Surrogate-model predictions

Compound & Symmetry & System & Theory & Remark & Result \\
\hline
α-Al2O3 & - & Cu interstitial paired with a H atom at an interstitial site & ML-estimated HSE06 & shallow levels aren't counted & thermodynamic charge transition level (+2/0) from the valence band 4.87 eV \\
w-AlN & - & Mn_Al substitution beside arsenic on the aluminum site & ML-HSE06 & shallow levels aren't counted & +2/+1 thermodynamic level (from VBM) 1.19 eV \\
polar orthorhombic HfO2 & Pca21 & Ta_Hf substitution beside a Cd atom occupying a Hf site & ML-estimated HSE06 & shallow levels aren't counted & -5/-6 ionization level above the VBM 5.85 eV \\
C-type Sc₂O₃ & - & fluorine substitutional on oxygen neighboring the vanadium interstitial & ML-predicted HSE06 hybrid DFT & shallow levels aren't counted & (−/2−) thermodynamic transition level above the valence band edge 5.35 eV \\
anatase TiO2 & - & complex of Ba substituting for Ti and Nb substituting for Ti at nearest-neighbour separation & ML-estimated HSE06 & shallow levels aren't counted & thermodynamic charge transition level (+2/+1) from the valence band 0.86 eV \\
alpha-quartz GeO2 & P3121 & P on Ge's site next to W on Ge's site & ML-estimated HSE06 & shallow levels aren't counted & thermodynamic +3/+2 level above the valence band 2.12 eV \\
orthorhombic Si2N2O & - & single As atom replacing Si directly beside a single Ca atom replacing Si & ML-estimated HSE06 & shallow levels aren't counted & ε(+1/0) referenced to the valence band edge 1.05 eV \\
BN & F-43m & Be replacing a B atom next to Li in place of one B atom & surrogate HSE06 & shallow levels aren't counted & ε(0/-1) − E_V 0.92 eV \\